Learned estimates of DFT results for materials that may not exist:

Within ML-r2SCAN meta-GGA, a (11-20)-oriented rhombohedral Al3SnBC4 surface (space group #160) is found to have an ionization energy of 4.67 eV.